Machine-learning estimates, not calculations

α-quartz SiO2 (P3221), N_O-V_Si complex
functional: ML-HSE06
Fermi-level-dependent binding energy at the valence band's top: 4.84 eV

zinc-blende SiGe, H interstitial directly beside one Sc atom in place of a host Si atom, an ordered alloy
functional: ML-HSE06
binding energy with the Fermi level at the conduction band's bottom: -0.13 eV

HfO2 (Pca21), Ag on Hf's site next to Be on Hf's site
functional: ML-predicted HSE06
remark: shallow levels aren't counted
CBM-referenced depth of ε(0/-1): 5.1 eV

α-quartz GeO2 (P3121), B on Ge's site next to Te on O's site
functional: ML-HSE06
binding energy (positive if they attract) (between neutral defects): 2.58 eV

ceria (CeO2) (Fm-3m), Mg occupying one Ce site with one Mn atom in an interstitial position as its nearest neighbour
functional: estimated HSE06
remark: shallow levels aren't counted
transition level below conduction band (+1/0): 1.17 eV

monoclinic ZrO2 (P21/c), complex of a W atom occupying a Zr site and a H_i interstitial
functional: ML-HSE06
remark: shallow levels aren't counted
+3/+2 level relative to the VBM: 2.82 eV

MoS2 (P63/mmc), Lu in interstitial configuration in the +3 charge state, bulk 2H
functional: ML-r2SCAN
kinetic barrier to long-range diffusion: 1.45 eV

hexagonal La2O3 (P-3m1), single Mn interstitial directly beside Mn at an interstitial site
functional: ML-estimated HSE06
remark: shallow levels aren't counted
transition level for +2/+1 relative to the VBM: 3.48 eV

ZnO, Zn-site Fe with an adjacent Zn vacancy with charge +1, wurtzite
functional: ML-estimated HSE06
kinetic barrier to long-range diffusion: 1.55 eV

silicon, nearest-neighbor pair of interstitial Mn and interstitial Li
functional: ML-HSE06
pair binding energy at total charge 0: 0.49 eV

hafnon, HfSiO4, Ti-on-Hf substitution next to interstitial Cl
functional: ML-HSE06
binding energy (positive if they attract) (between neutral defects): 0.97 eV

3C-SiC, Cl_Si-H_i complex
functional: estimated HSE06
binding energy of the pair in charge state +1: 2.17 eV

β-Ga2O3 (C2/m), Si on Ga's site next to Si on O's site
functional: ML-estimated HSE06
remark: shallow levels aren't counted
(+5/+3) level measured from the valence band maximum: 2.01 eV

HfZrO4 (Pc), Te on the O sublattice and a single Sb atom replacing Hf on neighbouring sites, an ordered alloy
functional: ML-predicted HSE06
complex binding energy with E_F at the host's own trapped hole's level: -1.14 eV

wurtzite GaN, Sb_Ga substitutional defect in the first coordination shell of a single Al atom replacing Ga
functional: ML-estimated HSE06
binding energy (positive if they attract) (Fermi level at the valence band's top): -0.02 eV

corundum (Al2O3), C on O's site next to interstitial O
functional: ML-HSE06
remark: shallow levels aren't counted
+6/+4 thermodynamic level (from VBM): 0.3 eV

C (Fd-3m), N on C's site next to interstitial vanadium (V, which isn't a vacancy)
functional: ML-estimated DFT-HSE06
complex binding energy (N_C⁰ + vanadiumᵢ⁰ ⇌ (N_C-vanadiumᵢ)⁰, positive if bound): 3.8 eV

2H-AlN, Mn_Al-Sc_Al pair
functional: surrogate HSE06
reaction energy gain for Mn_Al(-1) + Sc_Al(0) → Mn_Al–Sc_Al(-1): 0.07 eV

rutile TiO$_{2}$ (P4$_{2}$/mnm), vanadium interstitial defect adjacent to a Mn interstitial defect
functional: estimated HSE06
complex binding energy (Mn$_{i}^{3+}$ + vanadium$_{i}^{3+}$ -> (Mn$_{i}$–vanadium$_{i}$)$^{6+}$, isolated defects minus complex): -0.09 eV

cubic Sc2O3 (Ia-3), Sc vacancy immediately neighbouring Li at a site normally held by Sc
functional: ML-estimated HSE06
neutral-state association energy: 1.59 eV

germanium, 0 state of Te in interstitial configuration
functional: estimated HSE06
long-range migration barrier: 1.28 eV

2H-WS2, 1NN complex of O occupying one S site with the N interstitial
functional: surrogate HSE06
binding energy associated with O_S(0) + N_i(+1) → O_S–N_i(+1): 0.48 eV

cubic GaP, substitutional Cl on the P site directly beside one Na atom in an interstitial position
functional: ML-HSE06
binding energy at E_F = mid-gap: -0.53 eV

zinc-blende CdTe, nearest-neighbor pair of a Mg atom occupying a Cd site and Cd at a Te site
functional: ML-estimated HSE06
remark: shallow levels aren't counted
transition level below conduction band (+2/0): 0.42 eV

bixbyite In2O3, extra Ni atom between lattice sites immediately neighbouring a single N interstitial
functional: estimated HSE06
remark: shallow levels aren't counted
ε(+2/+1) referenced to the valence band edge: 1.17 eV

zinc-blende ZnS, Ca on the Zn sublattice directly beside the P_Zn substitutional defect
functional: ML-estimated HSE06
binding energy (positive if they attract) (Fermi level at the valence band's top): 0.33 eV

zinc-blende BAs, nearest-neighbour pair of I on the As sublattice and interstitial H
functional: ML-estimated HSE06
neutral complex dissociation energy: 1.71 eV

BN (F-43m), one Mn atom in place of a host B atom immediately neighbouring substitutional C on the B site
functional: ML-HSE06
charge-conserving binding energy for C_B(+1) + Mn_B(0) → C_B–Mn_B(+1): 0.43 eV

rhombohedral LaAlO3 (R-3c), Sn_Al substitutional defect directly beside a single Ca atom replacing La
functional: surrogate HSE06
binding energy (positive if they attract) (Ca_La(+1) + Sn_Al(+1) → Ca_La–Sn_Al(+2)): -0.02 eV

bixbyite Y2O3, Hf on Y's site next to Sr on Y's site
functional: surrogate HSE06
remark: shallow levels aren't counted
location of ε(0/-1) above the valence band edge: 5.4 eV

orthorhombic Si2N2O, Sn at a site normally held by Si next to I occupying one N site
functional: estimated HSE06
binding energy (positive if they attract) (between neutral defects): 1.41 eV

ZrSiO4 (I41/amd), Li on Zr's site next to Mo on Si's site
functional: estimated HSE06
defect-pair binding energy for Li_Zr(0) + Mo_Si(+2) → Li_Zr–Mo_Si(+2): 0.61 eV